# Surrogate-model predictions (not first-principles results)

Calculations on monoclinic Mg3Ni2Sb4S12 (Pm, no. 6) (at T = 300 K) with ML-r2SCAN+U yield a frequency below which heat is carried (90%) of 103 cm-1.
Calculations on monoclinic AgNi2P3O10 (P21/m, no. 11) (at T = 300 K) with ML-r2SCAN+U yield a frequency below which heat is carried (90%) of 272 cm-1.
With ML-r2SCAN+rVV10, we obtain for cubic BaSe (F-43m, no. 216) (at T = 300 K) a frequency below which heat is carried (90%) of 79 cm-1.
With ML-r2SCAN+rVV10, we obtain for tetragonal HgZnTe2 (P-4m2, no. 115) (at T = 300 K) a frequency below which heat is carried (90%) of 79 cm-1.